* ZrIr3 contact to Si(001), with La segregated at the interface: ML-r2SCAN with HSE06 band edges (remark: this method failed a lab check) barrier height ΦBn 0.4 eV
* Pt3Pb on c-BN(001): ML-r2SCAN with HSE06 band edges (remark: this method failed a lab check) barrier height ΦBn 3.5 eV